ML-DFT (r2SCAN) gives monoclinic La₄Al₁₃ [C2/m] an interband ε2 (1 eV) of 50.7.
ML-DFT (r2SCAN) predicts that orthorhombic Sc₁₂Ni₅Zn [Immm] has an interband ε2 (1 eV) of 36.7.
ML-DFT (r2SCAN) gives hexagonal Sc₄InGeC₂ [P-6m2] an interband ε2 (1 eV) of 18.0.
ML-DFT (r2SCAN) predicts that orthorhombic Na₂MnPb [Cmcm] has an interband ε2 (1 eV) of 14.7.
ML-r2SCAN+rVV10 predicts that orthorhombic Y₈PTe₄Se₃ [Fmmm] has an interband ε2 (1 eV) of 17.2.
ML-DFT (r2SCAN) predicts that monoclinic VNb₄Ga [C2/m] has an interband ε2 (1 eV) of 57.
ML-DFT (r2SCAN) gives orthorhombic CaRh₂Cu₃ [Cmcm] an interband ε2 (1 eV) of 37.1.
ML-DFT (r2SCAN) gives monoclinic Zr₄Ta₂AgRh₂Au₂ [P2₁/c] an interband ε2 (1 eV) of 42.2.
ML-DFT (r2SCAN) predicts that Mg2Sc5Fe3Co [P6/mmm] has an interband ε2 (1 eV) of 35.1.
ML-DFT (r2SCAN) predicts that ZrSc10TlPd8Rh12 [Immm] has an interband ε2 (1 eV) of 38.8.
ML-DFT (r2SCAN) predicts that monoclinic La₃FeCCl₃ [P2₁/m] has an interband ε2 (1 eV) of 8.8.
ML-DFT (r2SCAN) gives cubic Ta₃Si [Pm-3m] an interband ε2 (1 eV) of 41.2.
ML-DFT (r2SCAN) predicts that orthorhombic gold dioxide [C222₁] has an interband ε2 (1 eV) of 8.7.
ML-DFT (r2SCAN) predicts that rhombohedral La₃Ag₂Ga₇ [R-3m] has an interband ε2 (1 eV) of 42.0.
ML-DFT (r2SCAN) gives ErMg [Pm-3m] an interband ε2 (1 eV) of 17.3.
ML-DFT (r2SCAN) predicts that orthorhombic Sc₃Pd₂Ga₉ [Immm] has an interband ε2 (1 eV) of 36.2.
ML-DFT (r2SCAN) gives orthorhombic YZr₄Mn₄Ir₃Rh₄ [Pmmn] an interband ε2 (1 eV) of 34.6.
ML-DFT (r2SCAN) gives cubic MgNiCoSb [F-43m] an interband ε2 (1 eV) of 6.2.
ML-DFT (r2SCAN) gives cubic Pd₇As [Fm-3m] an interband ε2 (1 eV) of 61.
ML-DFT (r2SCAN) predicts that monoclinic LaY₂ZrBi₂ [C2/m] has an interband ε2 (1 eV) of 22.9.
ML-r2SCAN+rVV10 predicts that hexagonal BaZn₃Sb₃ [P6₃/m] has an interband ε2 (1 eV) of 10.3.
ML-DFT (r2SCAN) gives TiAgIrAu [I-4m2] an interband ε2 (1 eV) of 22.8.
ML-DFT (r2SCAN) predicts that orthorhombic Hf₄Ta₃Cu [Pmm2] has an interband ε2 (1 eV) of 47.9.
ML-DFT (r2SCAN) gives Mg3Tc [Pnma] an interband ε2 (1 eV) of 36.5.